crystal & symmetry & functional & average electron effective mass [m₀] \\
\hline
CH$_{3}$N$_{5}$OCa & Pbcm & ML-r2SCAN+rVV10 & 3 \\
ordered Ra$_{2}$LaInTe$_{6.5}$Se$_{1.5}$ & Ima2 & ML-r2SCAN+rVV10 & 0.4 \\
CrTa$_{3}$O$_{9}$ & P2$_{1}$/c & ML-r2SCAN+U & 1.2 \\
Nd2Cu2SiO6 & P-1 & ML-r2SCAN+U & 0.9 \\
ordered Ba$_{0.75}$Ca$_{0.25}$S & Cmmm & ML-r2SCAN+rVV10 & 0.5 \\
ThCr$_{2}$PoAs$_{2}$O$_{12}$ & P-31c & ML-r2SCAN+U & 2.6 \\
Sr$_{2}$Sc(CO$_{3}$)F$_{5}$ & P2$_{1}$/m & ML-r2SCAN+U & 21 \\
SrGe$_{3}$Se$_{4}$ & Pm & ML-r2SCAN+rVV10 & 0.3 \\
ordered Bi$_{2}$Te$_{2.5}$Se$_{0.5}$ & Cm & ML-r2SCAN+rVV10 & 0.20 \\
La$_{2}$ZnZrO$_{6}$ & R-3 & ML-DFT (r2SCAN) & 3 \\
Sm$_{7}$VO$_{4}$Se$_{8}$ & Pbam & ML-HSE06 with spin-orbit coupling where it matters, over all directions & 10 \\
RbTlHg$_{2}$S$_{4}$ & I222 & ML-r2SCAN+rVV10 & 0.4 \\
Rb$_{5}$In$_{4}$I$_{9}$ & P4/mmm & ML-r2SCAN+rVV10 & 0.4 \\
ordered InAs$_{0.2}$P$_{0.8}$ & P-4m2 & ML-r2SCAN+rVV10 & 0.07 \\
MnMoF$_{6}$ & R-3 & ML-r2SCAN+U & 18 \\
LiFe$_{7}$AsO$_{11}$ & P2$_{1}$2$_{1}$2$_{1}$ & ML-r2SCAN+U & 2.7 \\
RbCsPdCl$_{4}$ & P2$_{1}$/m & ML-r2SCAN+rVV10 & 1.8 \\
Cs$_{2}$RbBiTe$_{3}$S & R3m & ML-r2SCAN+rVV10 & 0.4 \\
K4BaPa2CoS8 & P65 & ML-r2SCAN+rVV10 & 10 \\
CaCd$_{2}$Cl$_{6}$ & P-31m & ML-r2SCAN+rVV10 & 0.4 \\
PtCrHfO6 & P42nm & ML-DFT (r2SCAN) & 5 \\
Ba$_{3}$HoRhO$_{6}$ & R-3c & ML-DFT (r2SCAN) & 4 \\
Li$_{2}$Ca(O$_{2}$)$_{2}$ & C2/m & ML-r2SCAN+rVV10 & 1.0 \\
RbY(MoO4)2 & P-3 & ML-DFT (r2SCAN) & 2.4 \\
BiGa3O6 & Pna21 & ML-r2SCAN+rVV10 & 1.1 \\
Cs$_{4}$SCl$_{2}$ & Cmmm & ML-r2SCAN+rVV10 & 0.5 \\
NaInP$_{2}$S$_{6}$ & P-1 & ML-DFT (r2SCAN) & 0.6 \\
Sr$_{3}$Ga$_{6}$Po$_{2}$TeO$_{18}$ & R-3 & ML-DFT (r2SCAN) & 2.1 \\
C$_{14}$H$_{26}$MgO$_{20}$S$_{2}$ & P-1 & ML-r2SCAN+rVV10 & 8 \\
YPd$_{2}$F$_{11}$ & I4/mcm & ML-DFT (r2SCAN) & 1.5 \\
MgBeTe$_{2}$ & Pmn2$_{1}$ & ML-r2SCAN+rVV10 & 0.4 \\
Sr$_{2}$NF & R-3 & ML-DFT (r2SCAN) & 0.4 \\